Formula; Space group; System; Functional; Remark; (−1/0) defect level above the top of the valence band [eV]
MgBe2S3 (magnesium beryllium sulfide); P-1, #2; magnesium-on-beryllium antisite; ML-r²SCAN+rVV10 with HSE06 band edges; further charges may be stable; 4.27
GeSiS4; I-4, #82; manganese dopant on a silicon site; ML-r²SCAN with HSE06 band edges; further charges may be stable; 1.54
ZnBe2O3 (zinc beryllium oxide); Fdd2, #43; zinc-on-oxygen antisite; ML-r²SCAN with HSE06 band edges; further charges may be stable; 4.64
GeAsS; Pnna; N on S's site; ML-HSE06; further charges may be stable; 0.91
Al14Zn3Ga2O27 (aluminum zinc gallium oxide); C2/c, #15; oxygen monovacancy; ML-DD-RSH-CAM; further charges may be stable; 7.30
BaSr3F8 (barium strontium fluoride); Pm-3m, #221; dysprosium dopant on a strontium site; ML-DD-RSH-CAM; "further charges may be stable; 4f levels left out"; 9.34
BeGeP2; I-42d; Al on Ge's site; ML-r²SCAN with HSE06 band edges; further charges may be stable; 0.05
Li3Sc3TiS8; R-3m; interstitial Li; ML-HSE06; further charges may be stable; 2.01
copper gallium oxide; R-3m, #166; nitrogen dopant on an oxygen site; ML-r²SCAN with HSE06 band edges; further charges may be stable; 0.52
In8As7P; F-43m, #216; tin dopant on an arsenic site; ML-r²SCAN+rVV10 with HSE06 band edges; further charges may be stable; 0.15
GeSiSe3; C2/m; Al on Si's site; ML-HSE06; further charges may be stable; 0.13
CaMg(AsO4)F; C2/c; Ge on As's site; ML-DD-RSH-CAM; further charges may be stable; 3.25
ZnBe2Se3; Cc; Sc on Zn's site; ML-r²SCAN with HSE06 band edges; further charges may be stable; 3.30
silver antimony selenide; Pnma, #62; silver monovacancy; ML-r²SCAN+rVV10 with HSE06 band edges; further charges may be stable; 0.01
ZnZrN2 (zinc zirconium nitride); P3m1, #156; gold dopant on a zinc site; ML-r²SCAN with HSE06 band edges; further charges may be stable; 0.79
Hg4BeSe5 (mercury beryllium selenide); I-4, #82; lithium dopant on a mercury site; ML-HSE06; further charges may be stable; 0.01
ZnCu2SiTeS3; Cm, #8; nickel dopant on a zinc site; ML-DD-RSH-CAM; further charges may be stable; 1.47
SrMg3TiN4 (strontium magnesium titanium nitride); I41/a, #88; aluminum dopant on a titanium site; ML-r²SCAN with HSE06 band edges; further charges may be stable; 0.61
zinc tin arsenide; I-42d, #122; arsenic self-interstitial; ML-r²SCAN with HSE06 band edges; further charges may be stable; 0.75
TiZrCa2Si2O10; P-1, #2; niobium dopant on a titanium site; ML-r²SCAN with HSE06 band edges; further charges may be stable; 4.83
Ta6Sr3Si4O26; P-62m, #189; aluminum dopant on a tantalum site; ML-HSE06; further charges may be stable; 1.19
lithium tetrafluoroaurate; C2/c, #15; sulfur dopant on a fluorine site; ML-HSE06; further charges may be stable; 3.29
potassium tetrathionate; Cc, #9; interstitial hydrogen atom; ML-r²SCAN with HSE06 band edges; further charges may be stable; 2.63
MgZnSe2 (magnesium zinc selenide); Pna21, #33; lithium dopant on a magnesium site; ML-r²SCAN+rVV10 with HSE06 band edges; further charges may be stable; 0.61